{"formula": "Ca₂SnTa₂O₈", "sg": "C2/c", "xc": "ML-hybrid DFT (HSE06)", "predicted band-gap energy (incl. SOC) [eV]": 3.8}
{"formula": "Mn₆NbB₂", "sg": "Immm", "xc": "ML-DFT (r2SCAN)", "imaginary part of the interband dielectric function at 2 eV": 27}
{"formula": "BaMgAsAl₂", "sg": "Imm2", "xc": "ML-DFT (r2SCAN)", "ρ·λ [×10⁻¹⁶ Ω m²]": 30}
{"formula": "CaSc₃Mg₄", "sg": "P4/mmm", "xc": "ML-DFT (r2SCAN)", "imaginary part of the interband dielectric function at 0.5 eV": 44}